ML estimates (not simulated directly)

[ML-DD-RSH-CAM] Hf₃ZrO₈ in I4̄2m, substitutional iron on the hafnium site (remark: further charges may be stable): (0/+) defect level above the top of the valence band = 1.37 eV
[ML-r2SCAN with HSE06 band edges] La₂(SeO₃)₃ in Pnma, substitutional bromine on the oxygen site (remark: further charges may be stable): (0/+) defect level above the top of the valence band = 2.12 eV
[ML-r2SCAN with HSE06 band edges] LuVO4 in I41/a, interstitial H (remark: further charges may be stable): (0/+) defect level above the top of the valence band = 2.81 eV
[ML-HSE06] SnS₂ in R3̄m, hydrogen at an interstitial site (remark: further charges may be stable): (0/+) defect level above the top of the valence band = 2.07 eV
[ML-HSE06] Hf₃GeO₈ in I4̄2m, substitutional niobium on the hafnium site (remark: further charges may be stable): (0/+) defect level above the top of the valence band = 3.67 eV
[ML-r2SCAN+rVV10 with HSE06 band edges] SrMgSnSe4 in Fdd2, Fe on Sn's site (remark: further charges may be stable): (0/+) defect level above the top of the valence band = 0.53 eV
[ML-HSE06] SrTaF₇ in P2₁/m, substitutional tungsten on the tantalum site (remark: further charges may be stable): (0/+) defect level above the top of the valence band = 4.52 eV
[ML-HSE06] Mg₃ZrNbN₅ in Cmc2₁, niobium vacancy (remark: further charges may be stable): (0/+) defect level above the top of the valence band = 1.59 eV